These calculated values have been blurred a little, so none is exact

When the Ti_Al-H_i pair in α-Al2O3 is calculated with approximate HSE06, the pair binding energy for a Fermi level at mid-gap is -0.19 eV.

We ran approximate HSE06 on the nearest-neighbour configuration of one Al atom in place of a host Hf atom and interstitial Cu in monoclinic HfO2 (P21/c) (remark: the host may rearrange around Al_Hf(+1)) and found that its binding energy evaluated at the host's own trapped hole's level is 0.87 eV.

When P on the Si site beside N at a C site in 3C-SiC (F-43m) is calculated with approximate HSE06, the energy lowering upon pairing, N_C(+1) + P_Si(+1) + 2 e⁻ → N_C–P_Si(0) is -0.18 eV.

We ran approximate HSE06 on B on Si's site next to interstitial O in silicon and found that its complex binding energy with E_F at the conduction band's bottom is 0.04 eV.